Compound, Space group, Functional, ρ0 × λ [×10⁻¹⁶ Ω m²]
CaCo2InNi, #44, ML-r2SCAN meta-GGA, 18.4
W2Y, #164, ML-r2SCAN meta-GGA, 11.5
AgGa2SrZn, #119, ML-r2SCAN meta-GGA, 12.2
Ho8Rh5C12, C2/m, ML-r2SCAN meta-GGA, 40.0
La2YGe2, C2/m, ML-r2SCAN meta-GGA, 73
Ba6Cu3IrRh3Te8, #160, ML-r2SCAN+rVV10, 61.3
Hf2Rh2Pt, P4/mbm, ML-r2SCAN meta-GGA, 14.6
ErPd3Si, #99, ML-r2SCAN meta-GGA, 13.3